Learned estimates of DFT results for real and hypothetical materials:

monolayer MoTe2 on graphite by ML-r2SCAN+rVV10 => rigid work of separation 0.3 J m-2
Sc4Ga6W6N3 [P4mm], (110) surface by ML-r2SCAN => energy of oxygen adsorption with the regularized-restored SCAN (r²SCAN) functional -2.4 eV
(11$\bar{2}$0)-oriented LiZn$_{4}$Cr$_{3}$Pt$_{4}$O$_{12}$ surface [R3m, no. 160] by ML-r2SCAN => work function φ 4.7 eV
Zn$_{2}$GeTe$_{4}$ [I$\bar{4}$2m, no. 121] by ML-r2SCAN => G 19 GPa
HgCd$_{2}$Be$_{2}$Te$_{5}$ [I$\bar{4}$m2, no. 119], sodium interstitial defect by an ML model of the study of a defect (r2SCAN+rVV10, against HSE06's band edges) (remark: further charges may be stable) => defect formation energy E$_{f}$ (E$_{F}$ at midgap, most favorable chemical potentials) 1.3 eV
NaTl$_{3}$(SeO$_{3}$)$_{2}$ [P$\bar{3}$m1, no. 164] by ML-r2SCAN => G 11 GPa
LiBaGaP$_{2}$ [P$\bar{1}$, no. 2] by ML-HSE06 => predicted electronic band gap 1.4 eV
non-crystalline 67.7SrO-24.7SiO$_{2}$-7.5Ta$_{2}$O$_{5}$ (mol%) by ML-r2SCAN (remark: a learned potential made the glass) => energy of formation per atom -3.2 eV per atom
Ni dissolved in Ir at 800 K by ML-r2SCAN => segregation free energy at grain boundaries (ΔF$_{seg}$) -0.2 eV
GeIrO4 [C2/m] by ML-HSE06 => high-frequency dielectric constant ε$_{∞}$ 6.8
junction between In$_{x}$Ga$_{1-x}$P (x = 0.75) and Si$_{0.09375}$Ge$_{0.8125}$Sn$_{0.09375}$ on a (001) GaAs substrate by ML-HSE06 + spin-orbit coupling (remark: this method failed a lab check) => valence band offset E$_{v}$(first layer) − E$_{v}$(second layer) -1.0 eV
non-crystalline 38Li$_{2}$O-34P$_{2}$O$_{5}$-28La$_{2}$O$_{3}$ (mol%) by ML-r2SCAN+rVV10 (remark: a learned potential made the glass) => Young's modulus E 67 GPa